Estimates, from a fitted model

# ML-estimated thermal conductivity κ [W/m·K]; ML-estimated volume per atom [Å^3]
SrH4SO6 = 1.04 10.72
AgAl5S8 = 2.33 20.7
Cu3VN3.8Se0.2 = 5.2 11.91
Ca4CeSbO = 1.11 26.9
Cd0.8Mg0.2Se (P6_3mc, hexagonal) = 2.85 27.6
LiY0.97Er0.03F4 = 5.3 11.95
In0.23Ga0.77Se = 5.1 25.3
CuMnBi = 2.68 20.3
Li2HoScF8 = 3.81 11.57
Ga2SiO5 = 6.5 11.00
Ni1.3Mg0.7GeO4 = 6.4 10.09
NaCe0.99Sm0.01Se2 = 1.62 27.6
K3AsO3 = 1.34 19.59
Na2CoS2 = 2.38 20.4
Cu2PtS2 = 2.37 16.35
Co3Pd2Te6 = 10.9 20.5